SnCaCo2 (space group P-3m1, #164) | ML-r²SCAN | specific heat at constant volume at 298 K 0.34 J g⁻¹ K⁻¹
PtNi6O8 (space group Fm-3m, #225) | ML-r²SCAN | specific heat at constant volume at 298 K 0.43 J g⁻¹ K⁻¹